# Output of a DFT surrogate for materials that may not exist

| compound | space group | theory | plasma energy ħω_p [eV] |
|---|---|---|---|
| Ca-La-Ag compound Ca2LaAg | P-42_1m | ML-DFT-r2SCAN | 1.68 |
| Pt6CoRh5 | Cmmm | ML-DFT-r2SCAN | 5.50 |